Estimated by a model fitted to DFT

Crystal, Functional, Remark, Result
tetragonal PbTiO₃(100)/hexagonal BN(0001) interface, ML-estimated r²SCAN+rVV10, -, work of separation per unit area 0.43 J m-2
Nb(110)/Cr₃C₂(001) interface, ML-estimated r²SCAN+rVV10, -, work of separation per unit area 5.34 J m-2
Pm-3m YPt3(110) on I4/mmm ZrAl3(001), ML-estimated r²SCAN+rVV10, -, work of separation per unit area 4.85 J m-2
RuO₂(110)/Nb(110) interface, ML-estimated r²SCAN+rVV10, -, work of separation per unit area 4.74 J m-2
P-3m1 TiSe2(0001) on P63/mmc Nb2AlC(0001), ML-estimated r²SCAN+rVV10, -, work of separation per unit area 2.67 J m-2
Pmn21 WTe2(001) on Fm-3m Al(111), ML-estimated r²SCAN+rVV10, -, work of separation per unit area 0.45 J m-2
NbPd₃(101)/Fe₃Al₂Si₄(001) interface, ML-estimated r²SCAN+rVV10, -, work of separation per unit area 5.07 J m-2
ScAl₃(100)/Ba₃SnO(100) interface, ML-estimated r²SCAN+rVV10, -, work of separation per unit area 1.4 J m-2
Hf₂Ge(211)/NdS(100) interface, ML-estimated r²SCAN+rVV10, -, work of separation per unit area 1.51 J m-2
ZnTe(110)/RbSmO₂(0001) interface, ML-estimated r²SCAN+rVV10, -, work of separation per unit area 0.23 J m-2
Hf₂Si(001)/MoC(101̄0) interface, ML-estimated r²SCAN+rVV10, -, work of separation per unit area 5.54 J m-2
Ir(111) on MgTiO3(10−14) (ilmenite structure), ML-estimated r²SCAN+rVV10, this method failed a lab check: a work of adhesion's change between two substrates, interface separation energy 1.24 J m-2
YP(100)/BiInO₃(110) interface, ML-estimated r²SCAN+rVV10, this method failed a lab check: work of separation, work of separation per unit area 1.1 J m-2
NbGe₂(101̄1)/MgCu₂(100) interface, ML-estimated r²SCAN+rVV10, -, work of separation per unit area 2.63 J m-2
Cu₃TaS₄(100)/t-HfO₂(001) interface, ML-estimated r²SCAN+rVV10, -, work of separation per unit area 0.66 J m-2
LaCuO₃(112̄0)/YPt₂(110) interface, ML-estimated r²SCAN+rVV10, -, work of separation per unit area 3.61 J m-2
Fe₂B(001)/triclinic HfZrO₄(001) [baddeleyite (001)] interface, ML-estimated r²SCAN+rVV10, this method failed a lab check: work of separation, work of separation per unit area 2.29 J m-2
TaSb₂(101̄)/CaMgC₂O₆(101̄1) interface, ML-estimated r²SCAN+rVV10, this method failed a lab check: work of separation, work of separation per unit area 0.29 J m-2
TiGe₂(111)/Mo₂N(101) interface, ML-estimated r²SCAN+rVV10, -, work of separation per unit area 3.96 J m-2
Mg(0001)/TiAl₃(112) interface, ML-estimated r²SCAN+rVV10, -, work of separation per unit area 1.81 J m-2
TaSe₃(001)/Co₂MnSi(111) interface, ML-estimated r²SCAN+rVV10, -, work of separation per unit area 2.16 J m-2
YCo₅(0001)/TaO₂(101) interface, ML-estimated r²SCAN+rVV10, -, work of separation per unit area 2.85 J m-2
MgTiO₃(0001)/Ag(001) interface, ML-estimated r²SCAN+rVV10, this method failed a lab check: a work of adhesion's change between two substrates, interface separation energy 0.73 J m-2
Cr(110)/CoSi₂(111) interface, ML-estimated r²SCAN+rVV10, -, work of separation per unit area 3.92 J m-2
Au(110)/Rb₂TeCl₆(110) interface, ML-estimated r²SCAN+rVV10, this method failed a lab check: work of separation, work of separation per unit area 0.34 J m-2
Ca(110)/hexagonal C(0001) interface, ML-estimated r²SCAN+rVV10, -, work of separation per unit area 0.8 J m-2
MoB(112)/Sr(111) interface, ML-estimated r²SCAN+rVV10, "this method has passed no lab check, and failed one on pairs that react", interface separation energy 2.15 J m-2
Ni₂In₃(101̄0)/TbMg(100) interface, ML-estimated r²SCAN+rVV10, -, work of separation per unit area 2.87 J m-2
CuAu(101) on MgCO3(10−14) (calcite structure), ML-estimated r²SCAN+rVV10, this method failed a lab check: a work of adhesion's change between two substrates, interface separation energy 0.57 J m-2
Ru(0001)/BiOCl(001) interface, ML-estimated r²SCAN+rVV10, this method failed a lab check: work of separation, work of separation per unit area 0.6 J m-2
TiTc(110)/NaScO₂(0001) interface, ML-estimated r²SCAN+rVV10, this method failed a lab check: work of separation, work of separation per unit area 0.46 J m-2
Ba₃SnO(111)/YNi₂(111) interface, ML-estimated r²SCAN+rVV10, -, work of separation per unit area 1.87 J m-2